Surrogate-model predictions for materials that may not exist (not calculations):

Formula & Symmetry & Method & Remark & Result \\
\hline
GaAs$_{0.5625}$P$_{0.125}$Sb$_{0.3125}$/ZnSe interface (substrate: Ge(001)) & - & ML-HSE06 + SOC & this method failed a lab check & electron barrier from the first layer into the second -0.04 eV \\
monoclinic KV$_5$Te$_8$ & Cm & ML-DFT (r2SCAN) & without LO-TO splitting & highest zone-center phonon frequency 257 cm⁻¹ \\
Tl(0001)/LaOCl(001) (matlockite type) interface & - & ML-r2SCAN+rVV10 with HSE06 band edges & - & electron barrier 1.19 eV \\
amorphous Ti25Ag9Te66 & - & ML-r2SCAN+rVV10 & a learned potential made the glass & density 5.70 g/cm³ \\